A fitted model's guesses for known or invented materials (not first-principles results).

the PrOI(001)/cubic TaN(100) interface was studied in ML-r2SCAN+rVV10 (remark: this method failed a lab check), where its W_sep equals 0.45 J m-2.
Within ML-r2SCAN with HSE06 band edges, the ZnO(000-1)/Ru interface (remark: this method failed a lab check) is found to have an electron injection barrier of 0.09 eV.
Within ML-r²SCAN, VIr3 on InAlP2(001) is found to have an interface energy of 0.81 J m-2.
Within ML-r2SCAN with HSE06 band edges, a Zn-site vacancy (V_Zn) in Ca3ZnNb2O9 (P-3m1, #164) (Δμ at the growth limit of lowest defect ΔH_f) (remark: further charges may be stable) is found to have an energy of defect formation with the Fermi level at the gap centre of 1.17 eV.
the Fe(110)/MgSiN2(010) (β-NaFeO2 structure) interface was studied in ML-r2SCAN+rVV10 (remark: this method failed a lab check), where its W_sep equals 2.40 J m-2.
amorphous NbTaO5 on monolayer WS2 was studied in ML-r2SCAN with hybrid band edges (remark: a learned potential made the glass; this method failed a lab check), where its electron tunneling barrier equals 0.17 eV.
Within ML-HSE06, non-crystalline Si-Ti-Sc-O-N (cation ratio Si:Ti:Sc = 45:43:12, N/(N+O) = 0.22) (remark: a learned potential made the glass) is found to have a predicted electronic band gap taking tail states into account of 3.25 eV.
Within ML-r2SCAN+rVV10, SrPaTe3 (P-6) is found to have a shear modulus of 21.8 GPa.